Surrogate-model predictions

Calculations on Be on Si's site next to interstitial Co in 4H-SiC in P63mc with estimated HSE06 yield a pairing energy (energy cost of separating the pair) for neutral pair from neutral constituents of 4.78 eV.
Calculations on a lanthanum–sodium defect pair (La_Al–Naᵢ) in α-Al₂O₃ with ML-HSE06 yield a pairing energy (energy cost of separating the pair) for (La_Al-Naᵢ)⁺² from La_Al⁺¹ + Naᵢ⁺¹ of 0.02 eV.
With estimated HSE06, we obtain for a vacancy of O next to interstitial F in alpha-quartz SiO2 in P3221 a pairing energy (energy cost of separating the pair) for (v_O-Fᵢ)⁻¹ from v_O⁰ + Fᵢ⁻¹ of 0.49 eV.
Calculations on Re on the Sn site adjacent to Ti on the Sn site in tetragonal rutile SnO2 with estimated HSE06 yield a pairing energy (energy cost of separating the pair) for (Re_Sn-Ti_Sn)⁺¹ from Re_Sn⁺¹ + Ti_Sn⁰ of 0.22 eV.
Calculations on As on Te's site next to P on Te's site in zinc-blende CdTe in F-43m with ML-predicted HSE06 yield a pairing energy (energy cost of separating the pair) for Fermi energy at mid-gap of -0.16 eV.
With ML-predicted HSE06, we obtain for C on Ga's site next to interstitial vanadium (V, which isn't a vacancy) in zinc-blende GaAs in F-43m a pairing energy (energy cost of separating the pair) for neutral pair from neutral constituents of 1.52 eV.
With ML-HSE06, we obtain for a lanthanum–tungsten defect pair (La_Ti–W_Ti) in rutile (TiO₂) a pairing energy (energy cost of separating the pair) for (La_Ti-W_Ti)⁺¹ from La_Ti⁻¹ + W_Ti⁺² of 0.2 eV.
With estimated HSE06, we obtain for a boron–carbon defect pair (B_Si–C_Ge) in zinc-blende Si₀.₅Ge₀.₅ in F4̄3m, No. 216 (ordered alloy) a pairing energy (energy cost of separating the pair) for Fermi energy at mid-gap of -0.48 eV.
With estimated HSE06, we obtain for a tungsten–copper defect pair (W_Zr–Cuᵢ) in baddeleyite (ZrO₂) a pairing energy (energy cost of separating the pair) for neutral pair from neutral constituents of 0.7 eV.
With ML-HSE06, we obtain for a beryllium–selenium defect pair (Be_Si–Se_Si) in diamond cubic Si a pairing energy (energy cost of separating the pair) for Fermi energy at the conduction band edge of 1.27 eV.
Calculations on a boron–titanium defect pair (B_Hf–Ti_Hf) in monoclinic HfO₂ in P2₁/c, No. 14 with ML-estimated HSE06 yield a pairing energy (energy cost of separating the pair) for (B_Hf-Ti_Hf)⁻³ from B_Hf⁻² + Ti_Hf⁻¹ of 0.06 eV.
With estimated HSE06, we obtain for an oxygen–manganese defect pair (O_N–Mnᵢ) in h-BN a pairing energy (energy cost of separating the pair) for Fermi energy at mid-gap of -0.59 eV.
With ML-estimated HSE06, we obtain for a chlorine–gallium defect pair (Cl_N–Ga_Al) in wurtzite AlN in P6₃mc, No. 186 a pairing energy (energy cost of separating the pair) for (Cl_N-Ga_Al)⁰ from Cl_N⁰ + Ga_Al⁰ of 0.67 eV.
Calculations on a strontium–sodium defect pair (Sr_Al–Naᵢ) in rhombohedral LaAlO₃ in R3̄c, No. 167 with ML-predicted HSE06 yield a pairing energy (energy cost of separating the pair) for (Sr_Al-Naᵢ)⁺¹ from Sr_Al⁰ + Naᵢ⁺¹ of 0.26 eV.
With ML-estimated HSE06, we obtain for a fluorine–oxygen defect pair (F_O–Oᵢ) in wurtzite ZnO a pairing energy (energy cost of separating the pair) for Fermi energy at the conduction band edge of 0.17 eV.
With ML-HSE06, we obtain for C on O's site next to Fe on Hf's site in HfZrO4 in Pc (an ordered alloy) a pairing energy (energy cost of separating the pair) for (C_O-Fe_Hf)⁰ from C_O⁺¹ + Fe_Hf⁻¹ of 2.11 eV.
With ML-HSE06, we obtain for a nitrogen–sodium defect pair (N_S–Naᵢ) in 2H-WS₂ a pairing energy (energy cost of separating the pair) for neutral pair from neutral constituents of 2.06 eV.
Calculations on a silicon–manganese defect pair (Si_Ge–Mnᵢ) in quartz-type GeO₂ with ML-estimated HSE06 yield a pairing energy (energy cost of separating the pair) for neutral pair from neutral constituents of 0.16 eV.
With ML-predicted HSE06, we obtain for Sn on Zn's site next to interstitial Co in zinc-blende ZnS in F-43m a pairing energy (energy cost of separating the pair) for (Sn_Zn-Coᵢ)⁺³ from Sn_Zn⁺² + Coᵢ⁺¹ of -0.93 eV.
With estimated HSE06, we obtain for a sodium–zirconium defect pair (Na_Ca–Zr_Ca) in fluorite CaF₂ a pairing energy (energy cost of separating the pair) for (Na_Ca-Zr_Ca)⁺¹ from Na_Ca⁻¹ + Zr_Ca⁺² of 0.97 eV.
With ML-HSE06, we obtain for Br on O's site next to interstitial Co in hexagonal La2O3 in P-3m1 a pairing energy (energy cost of separating the pair) for (Br_O-Coᵢ)⁺⁶ from Br_O⁺³ + Coᵢ⁺³ of -1.11 eV.
Calculations on a manganese–silicon defect pair (Mn_In–Si_O) in c-In₂O₃ with estimated HSE06 yield a pairing energy (energy cost of separating the pair) for (Mn_In-Si_O)⁺⁴ from Mn_In⁰ + Si_O⁺⁴ of 1.09 eV.
With surrogate HSE06, we obtain for an antimony–scandium defect pair (Sb_Si–Sc_Hf) in hafnon (HfSiO₄) a pairing energy (energy cost of separating the pair) for (Sb_Si-Sc_Hf)⁺¹ from Sb_Si⁺¹ + Sc_Hf⁰ of 0.19 eV.
With estimated HSE06, we obtain for a hafnium–vacancy defect pair (Hf_Zn–v_Te) in zinc-blende ZnTe a pairing energy (energy cost of separating the pair) for neutral pair from neutral constituents of 0.67 eV.
Calculations on a boron–beryllium defect pair (B_Mg–Be_Mg) in periclase (MgO) with ML-estimated HSE06 yield a pairing energy (energy cost of separating the pair) for (B_Mg-Be_Mg)⁺² from B_Mg⁺¹ + Be_Mg⁺¹ of 0.69 eV.
With ML-predicted HSE06, we obtain for a defect pair of substitutional K on the Zn site and substitutional Li on the In site in InGaZnO₄ (IGZO) in No. 10 (modeled as an ordered alloy) a pairing energy (energy cost of separating the pair) for neutral pair from neutral constituents of 1.63 eV.
With ML-estimated HSE06, we obtain for an aluminum–manganese defect pair (Al_In–Mnᵢ) in zinc-blende InP a pairing energy (energy cost of separating the pair) for neutral pair from neutral constituents of 0.12 eV.
With ML-estimated HSE06, we obtain for a zirconium–iron defect pair (Zr_Ga–Feᵢ) in beta-Ga₂O₃ in C2/m, No. 12 a pairing energy (energy cost of separating the pair) for neutral pair from neutral constituents of 0.11 eV.
With ML-predicted HSE06, we obtain for Cu-site Mg neighboring Cu-site B in Cu2O in Pn-3m a pairing energy (energy cost of separating the pair) for (B_Cu-Mg_Cu)⁺¹ from B_Cu⁰ + Mg_Cu⁺¹ of 0.51 eV.
With ML-estimated HSE06, we obtain for interstitial H next to interstitial Na in zinc-blende GaSb in F-43m a pairing energy (energy cost of separating the pair) for (Hᵢ-Naᵢ)⁰ from Hᵢ⁻¹ + Naᵢ⁺¹ of 0.67 eV.
Calculations on a pair made of titanium at the silicon position and a vanadium interstitial in beta-Si₃N₄ with ML-estimated HSE06 yield a pairing energy (energy cost of separating the pair) for Fermi energy at mid-gap of 0.92 eV.
With surrogate HSE06, we obtain for a bismuth–copper defect pair (Bi_Ge–Cuᵢ) in diamond-cubic Ge in Fd3̄m, No. 227 a pairing energy (energy cost of separating the pair) for (Bi_Ge-Cuᵢ)⁺² from Bi_Ge⁺¹ + Cuᵢ⁺¹ of -0.32 eV.